Estimates, from a fitted model

For each compound: ML-estimated lattice parameter c [ångströms]; ML-estimated Young's modulus E [GPa]
Cs2I3 (I-4m2) = 14.71, 12.1
HoCu4.9Ga7.1 (I4/mmm) = 7.28, 139
KCdSb (P63/mmc) = 9.08, 36.6
MnSm3GaS7 (P6_3) = 5.88, 84
Al0.27Ga1.73O3 (R-3c) = 14.88, 284
MgCuH5Os3O4 (R-3) = 10.50, 131
CaCo4Zn8 (I4/mmm) = 6.55, 131
LaSi2Pd2C (I4/mmm) = 9.47, 161